Rb2AgAuH6 (I4/mmm) by ML-r2SCAN → effective mass of holes 0.49 m0
GeBr2(110) slab (Cmcm) by ML-r2SCAN+rVV10 → surface formation energy 0.14 J m⁻²
junction between In0.4375Al0.5625As0.0625P0.4375Sb0.5 and Al0.3125Ga0.6875As0.375Sb0.625, (001) orientation, at the in-plane lattice constant of InP by ML-HSE06 + SOC (remark: this method failed a lab check) → barrier height for electrons going from the first layer to the second layer -0.08 eV
junction between PbGe0.75Ti0.25O3 and SrSn0.75Zr0.25O3, (001) orientation, at the in-plane lattice constant of SrSnO3 by an ML model of a dielectric-dependent hybrid + SOC (remark: this method failed a lab check) → barrier height for holes going from the first layer to the second layer 1.43 eV